Task: estimate the ML-DFT-r2SCAN result for BiIn₂NbO₈ (Cmmm).
Answer: hole effective mass 1.9 m₀

Q: What does ML-DFT-r2SCAN give for YPbO3 (P3121)?
A: The hole effective mass is 4 m₀.

Q: What does ML-r²SCAN+rVV10 give for C10Cu2Cl4F3AsO2 (P-1)?
A: The hole effective mass is 9 m₀.

Q: What does ML-DFT-r2SCAN give for KCd₂IO₆ (R3)?
A: The hole effective mass is 9 m₀.

Q: What does ML-r²SCAN+U give for Ba₂Fe₂GeO₇ (C2)?
A: The hole effective mass is 8 m₀.

Q: What does ML-r²SCAN+rVV10 give for N₁₅H₈O₄ (P1̄)?
A: The hole effective mass is 14 m₀.

Task: estimate the ML-DFT-r2SCAN result for GeUV₂O₉ (Ama2).
Answer: hole effective mass 15 m₀

Q: What does ML-DFT-r2SCAN give for V₃In₃Mo₂Ru₃O₂₄ (P2₁)?
A: The hole effective mass is 10 m₀.

Q: What does ML-DFT-r2SCAN give for Y₂CuSe₄ (P2₁/c)?
A: The hole effective mass is 1.0 m₀.

Q: What does ML-r²SCAN+rVV10 give for Np₂CuB₁₄S₂₄Cl₈F₂₀ (P2₁)?
A: The hole effective mass is 8 m₀.

Task: estimate the ML-r²SCAN+rVV10 result for RbNa₃Li₃Ti₂TlSe₈ (P1̄).
Answer: hole effective mass 3.1 m₀

Task: estimate the ML-r²SCAN+rVV10 result for Tl2Mg3Te4 (P-3m1).
Answer: hole effective mass 0.4 m₀

Q: What does ML-r²SCAN+rVV10 give for BaGd2Se4 (Pnma)?
A: The hole effective mass is 0.9 m₀.

Q: What does ML-r²SCAN+rVV10 give for Tl₃LaLu₂Se₆ (Fmm2)?
A: The hole effective mass is 0.3 m₀.

Q: What does ML-DFT-r2SCAN give for MgZnAsHO₅ (Pnma)?
A: The hole effective mass is 2.9 m₀.

Q: What does ML-DFT-r2SCAN give for GaGeCO₆ (P1̄)?
A: The hole effective mass is 9 m₀.

Task: estimate the ML-r²SCAN+U result for Sr2NiTeO6 (P2/c).
Answer: hole effective mass 2.2 m₀

Task: estimate the ML-DFT-r2SCAN result for CaWO₄ (P4/nbm).
Answer: hole effective mass 3.1 m₀

Task: estimate the ML-r²SCAN+rVV10 result for Mg₂Sn₉SeS₁₁ (Fd3̄m).
Answer: hole effective mass 0.5 m₀

Q: What does ML-DFT-r2SCAN give for Na₂Mg₂VSbO₈ (R3)?
A: The hole effective mass is 10 m₀.

Q: What does ML-DFT-r2SCAN give for TlBa₂Nb₃O₁₀ (P4/mmm)?
A: The hole effective mass is 2.0 m₀.

Task: estimate the ML-r²SCAN+rVV10 result for NaAg₄H₄Cl₁₁ (Cc).
Answer: hole effective mass 5 m₀

Task: estimate the ML-DFT-r2SCAN result for YPu₂Cu₂Sb₄H₂O₁₅ (P1̄).
Answer: hole effective mass 11 m₀

Task: estimate the ML-DFT-r2SCAN result for LaAgCa2F8 (I-4).
Answer: hole effective mass 22 m₀